Machine-learning estimates, not calculations

Compound & Theory & Remark & Work of separation [J/m²] \\
\hline
film of PtGe$_{2}$ (101) on ZrRh$_{3}$ (100) & estimated r2SCAN+rVV10 & - & 3.77 \\
film of GaF$_{3}$ (10-14) on Ba$_{3}$V$_{2}$O$_{8}$ (0001) & estimated r2SCAN+rVV10 & - & 0.51 \\
P63/mmc Ru(10-10) on R3m NiS(02-21) & estimated r2SCAN+rVV10 & - & 3.17 \\
film of TaNi$_{2}$ (110) on SrHg (100) & estimated r2SCAN+rVV10 & - & 2.39 \\
film of Tc (10-11) on tetragonal ZrO$_{2}$ (001) & estimated r2SCAN+rVV10 & this method failed a lab check: work of separation & 1.87 \\
film of Bi$_{2}$S$_{3}$ (100) on BaSiF$_{6}$ (11-20) & estimated r2SCAN+rVV10 & - & 0.22 \\
R-3m AgScO2(01-12) on I4/mcm TlInSe2(110) & estimated r2SCAN+rVV10 & - & 0.75 \\
Pm-3m LaSn3(100) on Pm-3m FeNi3(100) & estimated r2SCAN+rVV10 & - & 3.42 \\
Pm-3m VRh3(100) on Immm LiC(011) & estimated r2SCAN+rVV10 & this method failed a lab check: work of separation & 2.03 \\
film of TiN (100) on V$_{5}$Si$_{3}$ (101) & estimated r2SCAN+rVV10 & - & 2.26 \\
Im-3m Ta(110) on C2/m Nb2Se(001) & estimated r2SCAN+rVV10 & - & 3.01 \\
film of Er$_{2}$O$_{2}$Se (0001) on InGaO$_{3}$ (0001) & estimated r2SCAN+rVV10 & - & 1.27 \\
Fm-3m LaSe(100) on Fm-3m RbF(100) & estimated r2SCAN+rVV10 & this method failed a lab check: work of separation & 0.58 \\
Ca(001) on ZrC(001) (rock salt structure) & estimated r2SCAN+rVV10 & this method has passed no lab check, and failed one on pairs that react & 1.5 \\
film of TiW (110) [bcc (110)] on V$_{5}$Si$_{3}$ (110) & estimated r2SCAN+rVV10 & - & 4.93 \\
film of CrB (111) on MnPd (110) & estimated r2SCAN+rVV10 & - & 3.64 \\
film of Ag$_{3}$Sn (001) on Hf (10-10) & estimated r2SCAN+rVV10 & - & 2.76 \\
Fm-3m Cs2GeF6(111) on R-3m YOF(0001) & estimated r2SCAN+rVV10 & - & 0.26 \\
Pnma MoO3(100) on Fd-3m Si(111) & estimated r2SCAN+rVV10 & - & 2.03 \\
film of cubic La (110) on Ir$_{3}$Ge$_{7}$ (110) & estimated r2SCAN+rVV10 & - & 3.1 \\
film of YNi$_{2}$ (110) on Mo$_{5}$Si$_{3}$ (110) & estimated r2SCAN+rVV10 & - & 4.41 \\
film of hexagonal BN (0001) on BaHfN$_{2}$ (001) & estimated r2SCAN+rVV10 & - & 0.47 \\
film of ZrRu (100) on NiSb$_{2}$ (101) & estimated r2SCAN+rVV10 & - & 3.16 \\
Ag (001) bonded to OsO$_{2}$ (110) & estimated r2SCAN+rVV10 & this method has passed no lab check, and failed one on pairs that react & 1.48 \\
film of Y$_{3}$Ge$_{5}$ (001) on YGe$_{3}$ (010) & estimated r2SCAN+rVV10 & - & 2.25 \\
film of TaN (10-10) (P-62m) on NaAlF$_{4}$ (010) & estimated r2SCAN+rVV10 & this method failed a lab check: work of separation & 0.92 \\
Im-3m Mo(100) on P6422 TaSi2(10-10) & estimated r2SCAN+rVV10 & - & 5.05 \\
film of GaSe (0001) (P6$_{3}$/mmc) on LaRhO$_{3}$ (110) & estimated r2SCAN+rVV10 & - & 0.47 \\
film of GaAs (100) on Cu$_{2}$ZnSnS$_{4}$ (100) & estimated r2SCAN+rVV10 & - & 2.79 \\
P63/mmc MoTe2(0001) on P4/nmm LiOH(001) & estimated r2SCAN+rVV10 & - & 0.17 \\
film of NbGa$_{3}$ (112) on NiSb (10-10) & estimated r2SCAN+rVV10 & - & 1.56 \\
film of PbI$_{2}$ (0001) on AgLaOS (001) & estimated r2SCAN+rVV10 & - & 0.45 \\